# Surrogate-model predictions for materials that may not exist

[ML-r2SCAN meta-GGA] CoIrSn2 (C2/m) (remark: without LO-TO splitting): highest phonon wavenumber at q = 0 (without LO–TO splitting) = 244 cm-1
[ML-r2SCAN meta-GGA] AgNi2PdSe4 (I-42m) (remark: without LO-TO splitting): highest phonon wavenumber at q = 0 (without LO–TO splitting) = 253 cm-1